# A fitted model's guesses for real and hypothetical materials

| Formula | Space group | Theory | Incompressibility [GPa] |
|---|---|---|---|
| Ag3BiSe2S2 | C2, No. 5 | ML-r2SCAN+rVV10 | 46.1 |
| Pd2CuAgAu4 | Cmmm | ML-r²SCAN | 155 |
| Sn7PtO16 | Cmmm, No. 65 | ML-r2SCAN+U | 213 |
| Sc2Ag8Zn | C2/m, No. 12 | ML-r²SCAN | 99 |
| Sr2InO2 | I4/mmm, No. 139 | ML-r2SCAN+rVV10 | 56 |
| Ni16ZnCu15 | Cm, No. 8 | ML-r²SCAN | 190 |
| Ba7TiGa7Cu9P16 | Imma, No. 74 | ML-r²SCAN | 73 |
| Ti12RhAl3 | P-62m, No. 189 | ML-r²SCAN | 122 |
| C8H14CuN4O6 | P2_1, No. 4 | ML-r2SCAN+rVV10 | 21.3 |
| Sc2Ti2Fe12Ge13 | P2/c, No. 13 | ML-r²SCAN | 125 |
| Cu5AuGa2 | I4/mmm, No. 139 | ML-r²SCAN | 147 |
| Zr6CuAl2 | P-62m, No. 189 | ML-r²SCAN | 107 |
| Tl2AgTeSe7 | R3m, No. 160 | ML-r²SCAN | 24.9 |
| CaLaCu2Si2 | P-3m1, No. 164 | ML-r²SCAN | 76 |
| Ca4SiN | P2_1/m, No. 11 | ML-GGA-PBEsol | 42.0 |
| Nb12PtAl3 | Pmmm | ML-r²SCAN | 179 |
| Li5Sb4S12 | C2/m | ML-r²SCAN | 31.2 |
| Y6SnSe2S3 | C2/m | ML-r²SCAN | 81 |
| Ca8GaGe3 | Pm-3m, No. 221 | ML-r²SCAN | 35.9 |
| Ba3PdSc2O7 | P4/mmm | ML-r²SCAN | 118 |
| La2Pd4Al3Si | P-4m2, No. 115 | ML-r²SCAN | 109 |
| Sn2Am2O7 | P3_121, No. 152 | ML-r²SCAN | 168 |
| Zr2Si3Ge6Ir4Pb3 | Cm | ML-r²SCAN | 114 |
| Mn5Cu12Ag18Ru25 | Immm | ML-r²SCAN | 164 |